Sc4VP2 (Cmcm) / ML-r2SCAN meta-GGA / formation energy per atom -1.00 eV/atom
SrBi2O6 (P-31m), Ti on Bi's site / ML-HSE06 hybrid DFT (remark: further charges may be stable) / ε(+/0) − Ev 1.07 eV
Hf (Im-3m), dilute Ir solute / ML-r2SCAN meta-GGA / ΔH_sol (elemental solute reference) -1.07 eV
Tl2BiBr5 (P-1) / ML-r2SCAN meta-GGA / ε_elec from r2SCAN 4.96
amorphous Si0.81Y0.16Ti0.03O1.28N0.43 / ML-r2SCAN with HSE06's shift (remark: a learned potential made the glass; this method failed a lab check) / estimated Tauc gap energy ET 4.33 eV
Ba2NiSn6 (Amm2) / ML-r2SCAN meta-GGA / elastic shear modulus 26.0 GPa
Zn3Sb2O8 (P-4n2) / ML-r2SCAN+rVV10 / estimated VBM–CBM gap 1.62 eV
AgZn deposited on Ga2AsSb(001) / ML-r2SCAN meta-GGA / interface energy 0.63 J/m²
Mg5Se4O (Cmc2_1), temperature: 300 / ML-r2SCAN meta-GGA / isotropic average of the lattice thermal conductivity tensor at 300 K without isotopic disorder (phonon Boltzmann equation, r2SCAN meta-GGA) 6.4 W/(m K)
ZnAl2SiN4 (Imma) / ML-HSE06 hybrid DFT / ε_inf 4.75
rhodium phosphate (Imma) / ML-r2SCAN meta-GGA / ε_elec from r2SCAN 4.58
amorphous Ge21Sb8Te32S39 (at.%) / ML-r2SCAN+rVV10 (remark: a learned potential made the glass) / energy of formation from the elements -0.13 eV/atom
CsRb(NH2)2 (Pm) / ML-HSE06 hybrid DFT / ε_inf 2.65
Pnma LaInO3(001) on R-3m KNdTe2(10-14) / ML-r2SCAN+rVV10 (remark: this method failed a lab check) / interface separation energy 0.86 J/m²
La5CoAu2 (P-3m1) / ML-r2SCAN meta-GGA / electron-phonon resistivity at 300 K 120 μΩ cm
MgAl2O4(001) (spinel type) covered by Cd(0001) / ML-r2SCAN+rVV10 with HSE06 band edges / electron barrier height 3.00 eV